Surrogate-model predictions

formula; space group; system; functional; remark; result
monoclinic HfO2; P21/c; Zr on Hf's site next to interstitial H; ML-predicted HSE06; -; energy released by the reaction Zr_Hf(0) + H_i(+1) → Zr_Hf–H_i(+1) 0.01 eV
anatase TiO2; -; Be substituting for Ti as a nearest neighbour of one Hf atom in place of a host Ti atom; estimated HSE06; shallow levels aren't counted; +1/0 charge-state transition energy above the VBM 0.8 eV
4H-SiC; -; Cl interstitial and S substituting for C side by side; ML-estimated HSE06; shallow levels aren't counted; thermodynamic +3/+1 level above the valence band 1.26 eV
quartz (SiO2); P3221; interstitial Cu in the first coordination shell of F substituting for O; ML-predicted HSE06; -; binding energy (positive if they attract) (F_O(+1) + Cu_i(+1) → F_O–Cu_i(+2)) -1.06 eV